Formula; Space group; Case; Method; Result
Ta3Be4V2W4C6; P3m1; -; ML-r2SCAN meta-GGA; magnitude of the spin polarisation of the Fermi-level density of states 2 %
SmZnIn2; Cmcm; (010) surface plane; ML-r2SCAN meta-GGA; mean of the two principal surface stresses (tension positive) 1.1 N/m
SrZnO2; I-42d; -; ML-r2SCAN meta-GGA; energy separation between the two highest valence bands 0.37 eV
NbRuPt2; P4/mmm; -; ML-r2SCAN meta-GGA; ε2^inter(2 eV) 45